WNi4/InAlAs2 (001) Schottky junction by ML-r2SCAN meta-GGA => interface energy 0.80 J/m²
V3Si/4H-SiC (000-1) Schottky junction by ML-r2SCAN meta-GGA => interface energy 1.97 J/m²
NiZn/AlGaAs2 (001) Schottky junction by ML-r2SCAN meta-GGA => interface energy 0.95 J/m²
FeCo2Si/diamond (111) Schottky junction by ML-r2SCAN meta-GGA => interface energy 4.16 J/m²
YRh5/c-BN (110) Schottky junction by ML-r2SCAN meta-GGA => interface energy 2.94 J/m²
NbMnGe/Si (110) Schottky junction by ML-r2SCAN meta-GGA => interface energy 1.36 J/m²
CoGa3 on Si(110) by ML-r2SCAN meta-GGA => interface energy 0.83 J/m²
ReB2/c-BN (110) Schottky junction by ML-r2SCAN meta-GGA => interface energy 4.89 J/m²
IrO2/Si (111) Schottky junction by ML-r2SCAN meta-GGA => interface energy -5.68 J/m²
Rh2Sb/Si (111) Schottky junction by ML-r2SCAN meta-GGA => interface energy -0.95 J/m²
LaIr5/SiGe (001) Schottky junction by ML-r2SCAN meta-GGA => interface energy -1.32 J/m²
Ti3AlC2 on β-Ga2O3(100) by ML-r2SCAN meta-GGA => interface energy -3.65 J/m²